Estimates for ideal, clean interfaces

surrogate r2SCAN+rVV10 gives P6/mmm YSi2(10-11) on C2/c BiVO4(010) (remark: this method failed a lab check: work of separation) a work of separation of 1.24 J/m².
surrogate r2SCAN+rVV10 gives the interface between Pd (111) and SiO2 (110) (rutile type) (remark: this method failed a lab check: a work of adhesion's change between two substrates) a work of separation of 0.92 J/m².
surrogate r2SCAN+rVV10 gives a D03 LaMg3 (100)/tetragonal Cr5B3 (001) junction a work of separation of 3.01 J/m².
surrogate r2SCAN+rVV10 gives P63/mmc Ti(0001) on P-62m SrAs(10-10) (remark: this method failed a lab check: work of separation) a work of separation of 2.28 J/m².